ML estimates for real and hypothetical materials:

Mg3Al4In2Se6S6 [P1] (at 300 K) was studied in ML-r²SCAN+rVV10, where its % of heat-carrying phonon scattering from 4ph processes equals 7.6.

Within ML-r2SCAN, Sr24Hf3ZrO32 [#221] is found to have a negative ratio of transverse to axial strain of 0.245.

Within ML-r2SCAN, Mo4Si3P [#166] is found to have a N(EF) of 0.498 per eV per atom.

Within ML-r²SCAN with HSE06's shift, a-Hf20.2Si8.9Mg6.4O64.5 (remark: a learned potential made the glass; this method failed a lab check) is found to have a n at 633 nm of 1.889.

Within ML-r²SCAN shifted to the HSE06 gap, Rb2Ca2WO6 [#12] is found to have an Abbe number (νd) of 30.3.

Within ML-r²SCAN+rVV10 shifted to the HSE06 gap, Li2PbGeCl6 [#146] is found to have a linear absorption coefficient (direct transitions, 589 nm) of 0.0 per μm.

Within ML-r²SCAN+rVV10, tetragonal CaMoO4 (001)/rhombohedral NaHF2 (11-20), coincidence cell 2 is found to have a shortest interatomic distance across the interface of 2.26 Å.

Within ML-r²SCAN+rVV10, B5H5SIBr [#2] is found to have a cohesive energy (E_coh) of 4.05 eV/atom.